Estimates, from a fitted model

Columns: ML-estimated electrical resistivity [μΩ·cm]; ML-estimated total thermal conductivity [W/m·K]; ML-estimated atomic volume [Å³/atom]; ML-estimated formation enthalpy [eV atom⁻¹]; ML-estimated bulk modulus B [GPa]
PrNi4As12 is 138 6.8 17.6 -0.38 111
GdAgN0.05Ge0.95 is 128 1.70 21 -0.66 91
CaFe4P12 is 312 9.2 13.9 -0.53 148
Ti3SnSi2 is 55 9.4 16.5 -0.67 130
PdAlO2 (#166) is 4.58 173 10.4 -2.2 208
ScSb0.8Zn1.2 is 48.4 18.3 19.9 -0.68 74
PrCu2Sn is 44.0 18.1 19.7 -0.47 80
YbGaCu2 is 27.8 28.7 16.6 -0.37 86
Cu4Mo is 41.0 21.0 12.5 0.14 166
Co0.5Pd0.5As2.92 is 159 3.64 18.4 -0.24 114
Ta0.8Zr0.2P is 76 15.0 16.1 -1.1 203
HfGaO is 103 11.5 14.1 -1.9 165
NaAl9Co2 is 17.9 45.7 16.6 -0.27 87
LaVI is 270 2.03 29 -0.78 33.6
Co6Si5Ge is 75 4.40 11.3 -0.44 199
CeB2Rh2N is 81 8.5 12.3 -0.9 197
As7Bi9Eu2Pd3 is 130 6.4 25 -0.38 63
Sn4Ti2O is 116 7.1 19.3 -0.79 94
I4/mcm Y6Ti is 106 5.2 31 -0.05 44.2
HfAlCu2 is 19.6 41.0 14.7 -0.37 137
Fe0.99Co0.01 is 11.4 79 11.8 0.01 161
Ta5H3Rh4 is 34.9 24.9 12.2 -0.39 247
SrCuAl3 is 19.1 41.8 20 -0.31 65
GdCo2Sn (#225) is 79 13.5 17.1 -0.42 114
Cmcm CePtAl3.68Zn0.32 is 59 10.7 18.7 -0.78 103
V2Pb4O is 256 2.30 21 -0.40 63
CeNiTe3 is 219 1.04 26 -0.9 60
MnSnAl (#194) is 127 8.8 17.4 -0.15 71
YbMg2Pt is 25.9 30.9 21 -0.71 70
Ti3Si0.3Ge0.7C2 is 27.0 33.2 12.2 -0.9 178
Nd0.57Ho0.43 is 92 9.1 33 -0.06 36.6
NbPd2Sn is 77 11.4 16.6 -0.47 155